Machine-learning estimates, not calculations

crystal	method	remark	result
IrO$_{2}$(100) [P4$_{2}$/mnm] on TaNi$_{2}$(001) [I4/mmm]	estimated r²SCAN+rVV10	-	work of interfacial separation 3.8 J m-2
ZnSe(110) [F$\bar{4}$3m] on NaCl(110) [Fm$\bar{3}$m]	estimated r²SCAN+rVV10	-	work of interfacial separation 0.7 J m-2
LaGa$_{2}$(0001) [P6/mmm] on Cr$_{2}$AlC(10$\bar{1}$0) [P6$_{3}$/mmc]	estimated r²SCAN+rVV10	-	work of interfacial separation 1.9 J m-2
Mg(0001) [P6$_{3}$/mmc] on Pb$_{2}$ZrTiO$_{6}$(100) [I4mm] [perovskite (110)]	estimated r²SCAN+rVV10	this method failed a lab check: work of separation	work of interfacial separation 1.8 J m-2
P63/mmc V2GaC(0001) on Immm CsO(010)	estimated r²SCAN+rVV10	this method failed a lab check: work of separation	work of interfacial separation 2.1 J m-2
Rb$_{2}$TeCl$_{6}$(110) [Fm$\bar{3}$m] on GeTe(110) [Fm$\bar{3}$m]	estimated r²SCAN+rVV10	-	work of interfacial separation 0.3 J m-2
YbIn(111) [Pm$\bar{3}$m] on SiC(110) [F$\bar{4}$3m]	estimated r²SCAN+rVV10	this method failed a lab check: work of separation	work of interfacial separation 2.4 J m-2
O-ended delafossite-structured PdCoO$_{2}$(0001)/Sr(111) interface	estimated r²SCAN+rVV10	this method has passed no lab check, and failed one on pairs that react	work of separation (WoS) 4.7 J m-2
NbTe$_{2}$(20$\bar{1}$) [C2/m] on CoSi$_{2}$(111) [Fm$\bar{3}$m]	estimated r²SCAN+rVV10	-	work of interfacial separation 0.8 J m-2
Pm-3n V3Sb(110) on Pnma PbBr2(100)	estimated r²SCAN+rVV10	this method failed a lab check: work of separation	work of interfacial separation 1.8 J m-2
Pt(100) [Fm$\bar{3}$m] on PrOCl(001) [P4/nmm]	estimated r²SCAN+rVV10	this method failed a lab check: work of separation	work of interfacial separation 0.9 J m-2
Bi$_{2}$O$_{2}$Se(101) [I4/mmm] on RbN$_{3}$(101) [I4/mcm]	estimated r²SCAN+rVV10	-	work of interfacial separation 0.4 J m-2